Estimates for ideal, clean interfaces

{"formula": "SrCaGe (100) on a CdO (100) substrate", "xc": "surrogate r2SCAN+rVV10", "work of separation (WoS) [J m⁻²]": 1.14}
{"formula": "P6/mmm NbB2(10-11) on I4/mmm ZrH2(101)", "xc": "surrogate r2SCAN+rVV10", "work of separation (WoS) [J m⁻²]": 2.79}